# Surrogate-model predictions for known or invented materials

## ordered Mg0.25Hg0.5Zn0.25Te (#121)
ML-r²SCAN+rVV10 results
vibrational free energy (298 K): -65 meV/atom

## PtCoSi (#62)
ML-r2SCAN meta-GGA results
vibrational free energy (298 K): -6 meV/atom